Estimated by a model fitted to DFT

cubic diamond (C), As atom occupying a C site paired with interstitial O
functional: ML-predicted HSE06
complex binding energy with E_F at the conduction band's bottom: 2.71 eV